{"formula": "tetragonal Sn (110)/cubic Yb (100)", "xc": "ML-r2SCAN+rVV10", "remark": "this method failed a lab check", "work of separation [J/m²]": 2.1}